Machine-learning estimates for possibly hypothetical materials (not simulated directly):

V6Cr2Fe2NiW6 (Cm) by ML-r2SCAN → shear modulus of elasticity 105 GPa